Learned estimates of DFT results for real and hypothetical materials (not simulated directly).

Formula  Functional  Interface energy [J/m²]
ErSi/ZnO (000-1) Schottky junction  ML-r2SCAN  -5.02
InP3/Ge (110) Schottky junction  ML-r2SCAN  0.67
ZrSi2/GaAs (001) Schottky junction  ML-r2SCAN  0.06
ZrRu2 on AlN(10-10)  ML-r2SCAN  1.85
TiNi3 on InAlAs2(110)  ML-r2SCAN  1.13
CoSn2/AlSb (110) Schottky junction  ML-r2SCAN  0.62
Pd3P/Cd2SeTe (001) Schottky junction  ML-r2SCAN  0.67
NbNi3/BeTe (001) Schottky junction  ML-r2SCAN  1.29
Ni3B/α-Ga2O3 (11-20) Schottky junction  ML-r2SCAN  1.67
Y2C/CdSe (10-10) Schottky junction  ML-r2SCAN  -2.20
Hf5Si3/GaP (001) Schottky junction  ML-r2SCAN  0.30
MgPd/SiGe (110) Schottky junction  ML-r2SCAN  0.58
CoZn13/H-terminated diamond (110) Schottky junction  ML-r2SCAN  -0.09
Nb3In/diamond (001) Schottky junction  ML-r2SCAN  3.46
PtTe2/4H-SiC (0001) Schottky junction  ML-r2SCAN  1.04
CrB/AlSb (001) Schottky junction  ML-r2SCAN  1.90
Sn4As3 on 4H-SiC(000-1)  ML-r2SCAN  1.55
ScB2/GaAs (110) Schottky junction  ML-r2SCAN  0.95
TaB2/ZnO (10-10) Schottky junction  ML-r2SCAN  0.36
ZrGa on ZnSe(001)  ML-r2SCAN  -0.33
ScSi/CdS (10-10) Schottky junction  ML-r2SCAN  -1.16
YZn on CdSe(000-1)  ML-r2SCAN  -1.74
VB/ZnS (001) Schottky junction  ML-r2SCAN  1.99
Ti2Ga on CdSe(0001)  ML-r2SCAN  -0.10
YSb on Si(001), with segregated Mg  ML-r2SCAN  0.99
RuAl/Ga2AsP (110) Schottky junction  ML-r2SCAN  0.93
SrSi/Ga2AsP (001) Schottky junction  ML-r2SCAN  -0.51
IrSn2/Si (001) Schottky junction, with segregated Sb  ML-r2SCAN  0.74
Pt3In/Ga2AsP (110) Schottky junction  ML-r2SCAN  0.15
NiAs on ZnS(001)  ML-r2SCAN  1.10
Zr5Si3/BP (001) Schottky junction  ML-r2SCAN  0.95
NbPd3/diamond (111) Schottky junction  ML-r2SCAN  3.76